Neural-network predictions for materials that may not exist (not first-principles results):

Task: estimate the ML-r2SCAN+U result for monoclinic copper(II) hexafluoroarsenate (Cu(AsF6)2) (P21/m).
Answer: conduction-band effective mass 21.3 m0

Q: What does ML-r2SCAN+rVV10 give for monoclinic C6H9ClP2O2 (C2/c)?
A: The conduction-band effective mass is 4.1 m0.

Task: estimate the ML-HSE06 with spin-orbit coupling where it matters, over all directions result for cubic Na3SbTe3 (P213).
Answer: conduction-band effective mass 1.75 m0

Task: estimate the ML-r²SCAN result for orthorhombic LiTeF5 (Pnma).
Answer: conduction-band effective mass 1.56 m0

Task: estimate the ML-r2SCAN+rVV10 result for monoclinic BiGa2BSe6 (C2/c).
Answer: conduction-band effective mass 0.55 m0

Q: What does ML-r²SCAN give for Ca16TiSi7O32 (P1)?
A: The conduction-band effective mass is 10.7 m0.

Q: What does ML-r2SCAN+U give for La7CdMo4O20 (P4/m)?
A: The conduction-band effective mass is 4.9 m0.

Q: What does ML-r²SCAN give for rhombohedral Ca13Bi6O43 (R3)?
A: The conduction-band effective mass is 1.77 m0.

Q: What does ML-r²SCAN give for hexagonal barium zinc germanate (BaZnGeO4) (P63)?
A: The conduction-band effective mass is 0.40 m0.

Task: estimate the ML-r²SCAN result for orthorhombic barium fluorozirconate (BaZrF6) (Cmme).
Answer: conduction-band effective mass 11.1 m0

Q: What does ML-r2SCAN+U give for monoclinic cadmium gallium oxide (CdGa2O4) (C2/m)?
A: The conduction-band effective mass is 0.249 m0.

Task: estimate the ML-r²SCAN result for K3NaHf2O6 (C2/m).
Answer: conduction-band effective mass 0.90 m0

Q: What does ML-r²SCAN give for HfZr2GeO8 (I-42m)?
A: The conduction-band effective mass is 2.14 m0.

Q: What does ML-r2SCAN+rVV10 give for orthorhombic Na6BeCd2Sb2Se9 (Cmc21)?
A: The conduction-band effective mass is 0.60 m0.

Q: What does ML-r2SCAN+rVV10 give for Cs3Ga3Sn6Se8S4 (P-1)?
A: The conduction-band effective mass is 0.71 m0.

Task: estimate the ML-r2SCAN+rVV10 result for Na2Sc2HfSe6 (C2/m).
Answer: conduction-band effective mass 0.71 m0

Q: What does ML-r2SCAN+U give for tetragonal SbMn2PaO8 (I-4m2)?
A: The conduction-band effective mass is 2.39 m0.

Q: What does ML-r2SCAN, without spin-orbit coupling, over all directions give for MgBe3S4 (Pmn21)?
A: The conduction-band effective mass is 0.51 m0.

Q: What does ML-r²SCAN give for YAlF6 (Fm-3m)?
A: The conduction-band effective mass is 0.68 m0.

Q: What does ML-r²SCAN give for Na2LiWO3F3 (C2/c)?
A: The conduction-band effective mass is 7.2 m0.

Q: What does ML-r2SCAN+rVV10 give for Ag5PSe4 (P1)?
A: The conduction-band effective mass is 0.32 m0.

Q: What does ML-r²SCAN give for tetragonal ordered Na0.5Li0.5N (I-4c2)?
A: The conduction-band effective mass is 1.23 m0.

Task: estimate the ML-r2SCAN, over all directions result for Pr2TiO5 (Pm).
Answer: conduction-band effective mass 2.63 m0

Q: What does ML-r²SCAN give for GaHf2TaO8 (I-42m)?
A: The conduction-band effective mass is 1.92 m0.

Q: What does ML-r2SCAN+rVV10 give for monoclinic CaSn(CO3)2 (Cc)?
A: The conduction-band effective mass is 2.35 m0.

Q: What does ML-r2SCAN+rVV10 give for tetragonal CsTl4PbCl7 (P-421m)?
A: The conduction-band effective mass is 0.67 m0.

Task: estimate the ML-r²SCAN result for monoclinic La2(SO4)(TeO3)2 (C2/c).
Answer: conduction-band effective mass 3.5 m0

Task: estimate the ML-r2SCAN+U result for monoclinic CaCr6O16 (P2/m).
Answer: conduction-band effective mass 10.4 m0

Task: estimate the ML-r²SCAN result for hexagonal K5Ti2AgBr4F12 (P-62c).
Answer: conduction-band effective mass 5.5 m0

Q: What does ML-r²SCAN give for trigonal Ga2SiN3 (P31m)?
A: The conduction-band effective mass is 0.35 m0.

Task: estimate the ML-r²SCAN result for cubic Cs2AgAlF6 (Fm-3m).
Answer: conduction-band effective mass 0.53 m0

Q: What does ML-r²SCAN give for C17H14AgClN2O5 (P21/m)?
A: The conduction-band effective mass is 5.4 m0.